Learned estimates of DFT results for materials that may not exist (not simulated directly).

## glassy Ge0.32As0.42Se0.26
ML-r2SCAN+rVV10 results
remark: a learned potential made the glass
mass density: 4.8 g cm⁻³

## amorphous Hf47La21Al18Si14 oxide
ML-r2SCAN+rVV10 results
remark: a learned potential made the glass
mass density: 6.8 g cm⁻³

## amorphous Cu59Si20Ca18B3 oxide
ML-r2SCAN+rVV10 results
remark: a learned potential made the glass
mass density: 4.2 g cm⁻³

## amorphous P84B10Ir6 oxynitride with 78% N
ML-r2SCAN+rVV10 results
remark: a learned potential made the glass
mass density: 3.3 g cm⁻³

## melt-quenched amorphous Cu0.5W0.44Si0.06
ML-r2SCAN results
remark: a learned potential made the glass
mass density: 13.8 g cm⁻³

## glassy Sb0.1Te0.15Se0.75
ML-r2SCAN+rVV10 results
remark: a learned potential made the glass
mass density: 4.8 g cm⁻³

## glassy Si0.65B0.3Mg0.05O1.8
ML-r2SCAN+rVV10 results
remark: a learned potential made the glass
mass density: 2.1 g cm⁻³

## amorphous In23Ge8.2Zr5.9O62.8
ML-r2SCAN+rVV10 results
remark: a learned potential made the glass
mass density: 6.1 g cm⁻³

## glassy W0.64B0.25N0.11
ML-r2SCAN results
remark: a learned potential made the glass
mass density: 16.0 g cm⁻³

## glassy Ge0.15As0.31Te0.32S0.22
ML-r2SCAN+rVV10 results
remark: a learned potential made the glass
mass density: 4.5 g cm⁻³

## glassy HfAlOxNy (Hf:Al = 63:37, O:N = 82:18)
ML-r2SCAN+rVV10 results
remark: a learned potential made the glass
mass density: 7.8 g cm⁻³

## melt-quenched amorphous Ni–Pt (80 at.% Ni and 20 at.% Pt)
ML-r2SCAN results
remark: a learned potential made the glass
mass density: 12.2 g cm⁻³

## glassy Fe0.41B0.41N0.18
ML-r2SCAN results
remark: a learned potential made the glass
mass density: 5.9 g cm⁻³

## glassy SiAlOxNy (Si:Al = 74:26, O:N = 95:5)
ML-r2SCAN+rVV10 results
remark: a learned potential made the glass
mass density: 2.4 g cm⁻³

## melt-quenched amorphous Ti0.58Hf0.42
ML-r2SCAN results
remark: a learned potential made the glass
mass density: 9.1 g cm⁻³

## glassy Hf0.95Ba0.05O1.95
ML-r2SCAN+rVV10 results
remark: a learned potential made the glass
mass density: 9.2 g cm⁻³

## glassy La0.63Si0.26Hf0.11O1.685
ML-r2SCAN+rVV10 results
remark: a learned potential made the glass
mass density: 5.8 g cm⁻³

## glassy Si0.21Te0.65Se0.14
ML-r2SCAN+rVV10 results
remark: a learned potential made the glass
mass density: 4.7 g cm⁻³

## amorphous Ta43Mg33Hf24 oxide
ML-r2SCAN+rVV10 results
remark: a learned potential made the glass
mass density: 7.3 g cm⁻³

## amorphous Bi40Zr25Si21Al14 oxide
ML-r2SCAN+rVV10 results
remark: a learned potential made the glass
mass density: 6.0 g cm⁻³

## glassy Si0.72Y0.2Al0.08O1.86
ML-r2SCAN+rVV10 results
remark: a learned potential made the glass
mass density: 2.9 g cm⁻³

## glassy Si0.53B0.25W0.12Al0.1O1.945
ML-r2SCAN+rVV10 results
remark: a learned potential made the glass
mass density: 2.8 g cm⁻³

## glassy Ga0.11Sb0.14Te0.75
ML-r2SCAN+rVV10 results
remark: a learned potential made the glass
mass density: 5.7 g cm⁻³

## amorphous La44Hf40Ge16 oxynitride with 46% N
ML-r2SCAN+rVV10 results
remark: a learned potential made the glass
mass density: 7.4 g cm⁻³